Neither calculated nor measured, every value below is a machine-learned model's estimate of what the named method would find. Some random noise has been added.

In ML-r²SCAN, the segregation energy associated with the Fe interstitial at the buried interface of Hf2Si-covered SiGe(001) (remark: an idealized interface) is -2.09 eV.
System: a Cr_Ge-Nb_i pair in Ge; functional: ML-HSE; binding energy (positive if they attract) (between neutral defects): 2.6 eV.
For a system consisting of N-terminated ε-TaN-type TaN(11-21) covered first with 4.3 atoms of Al per square nanometre and then with Cr(110) (remark: this method has passed no lab check, and failed one on pairs that react), the ML-r2SCAN+rVV10 relaxed separation energy per unit area is about 2.5 J/m^2.
The E_bind for neutral defects (positive = bound) for the La_Zn–Be_Zn pair in B4 ZnO, according to ML-HSE, is 0.7 eV.
